Estimates for ideal, clean interfaces

Q: What does surrogate r2SCAN+rVV10 give for Fm-3m Rh(111) on Pnma BaBr2(100) (remark: this method failed a lab check: work of separation)?
A: The ideal work of separation is 0.85 J/m2.